Machine-learning estimates, not calculations

| formula | theory | remark | work of separation [J/m²] |
|---|---|---|---|
| film of Co(0001) on NbC(110) (rock salt structure) | estimated r2SCAN+rVV10 | this method has passed no lab check, and failed one on pairs that react | 4.26 |